| Formula | Space group | Theory | Estimated absorption edge offset above E$_g$ [eV] |
|---|---|---|---|
| Cl$_{12}$Fr$_4$In$_3$RbTh | P$\bar{1}$, No. 2 | ML-r²SCAN+rVV10 shifted to the HSE06 gap | 0.098 |
| EuGaTeO6 | P312 | ML-r²SCAN shifted to the HSE06 gap | 0.070 |
| Cr$_2$Ga$_2$HMnO$_9$ | P2$_1$/m, No. 11 | ML-r²SCAN+U shifted to the HSE06 gap | 0.150 |
| AlN$_2$Y | R$\bar{3}$m, No. 166 | ML-r²SCAN shifted to the HSE06 gap | 0.881 |
| Ge$_2$NiO$_6$Zn | Pmn2$_1$, No. 31 | ML-r²SCAN+U shifted to the HSE06 gap | 0.888 |
| Co2(AlO4)(OH) | Pnnm | ML-r²SCAN+U shifted to the HSE06 gap | 0.196 |
| CsLuSe$_2$ | R$\bar{3}$m, No. 166 | ML-r²SCAN+rVV10 shifted to the HSE06 gap | 0.841 |
| Al$_3$In$_7$Se$_9$SiTe$_6$ | C2, No. 5 | ML-r²SCAN+rVV10 shifted to the HSE06 gap | 0.307 |
| MnFe3Sc4O12 | P31m | ML-r²SCAN+U shifted to the HSE06 gap | 0.145 |
| CuF$_6$SrZn | P$\bar{3}$1c, No. 163 | ML-r²SCAN+U shifted to the HSE06 gap | 0.382 |
| InPaPb$_2$S$_3$Se$_3$ | Amm2, No. 38 | ML-r²SCAN+rVV10 shifted to the HSE06 gap | 0.396 |
| GeRb$_4$S$_4$ | Cc, No. 9 | ML-r²SCAN+rVV10 shifted to the HSE06 gap | 0.203 |
| Sr2ZnZrS5 | Cmc21 | ML-r²SCAN+rVV10 shifted to the HSE06 gap | 0.441 |
| C$_2$H$_3$O$_3$SbPb | R$\bar{3}$, No. 148 | ML-r²SCAN+rVV10 shifted to the HSE06 gap | 0.178 |
| Cl$_6$KSi$_2$ | P$\bar{1}$, No. 2 | ML-r²SCAN+U+rVV10 shifted to the HSE06 gap | 0.126 |
| ORb | P2$_1$/c, No. 14 | ML-r²SCAN shifted to the HSE06 gap | 0.340 |